Estimates, from a fitted model

Columns: ML-estimated indentation hardness [GPa]; ML-estimated bulk modulus [GPa]; ML-estimated total thermal conductivity [W/(m K)]
ZnSb2MoSe7, 1.49, 29.9, 0.86
ScNi3Ti, 5.9, 141, 12.9
Ta0.08Ti0.82Al1.08W0.02, 4.50, 117, 23.1
Ba2Ni17, 4.08, 120, 23.4
SnNdCuTe3, 1.68, 38.0, 0.78
Ti0.49Zr0.51B2, 23.7, 241, 106
B3Ru5, 13.1, 312, 23.7
V1.9Cr1.1Ga, 6.5, 149, 12.8